formula & symmetry & method & solar absorptivity of the opaque material [%] \\
\hline
NpZnCu$_{2}$Ni$_{4}$Au & Cmmm, #65 & ML-DFT-r2SCAN & 37 \\
Mg14NiCu & Amm2 & ML-DFT-r2SCAN & 16 \\
Ag$_{5}$Al$_{6}$ & C2/m, #12 & ML-DFT-r2SCAN & 20 \\
Pt$_{9}$In$_{2}$Sn & P4/mmm, #123 & ML-DFT-r2SCAN & 39 \\